Surrogate-model predictions

When an orthorhombic YGe3(010)/cubic AlP(100) stack is calculated with ML-r²SCAN+rVV10 (remark: this method failed a lab check: work of separation), the work of separation is 2.5 J/m². When TiN(001) on B-terminated aluminium diboride-type VB2(0001) is calculated with ML-r²SCAN+rVV10 (remark: this method has passed no lab check, and failed one on pairs that react), the work of separation is 2.6 J/m².